Estimated by a model fitted to DFT

ML-estimated HSE06 gives mobile interstitial Si carrying total charge 0 in TiO2 (I41/amd) (anatase) a migration energy of 1.28 eV.
ML-estimated r²SCAN gives vanadium interstitial migration in SiC (F-43m, cubic) (3C, +3 charge state) a migration barrier of 3.01 eV.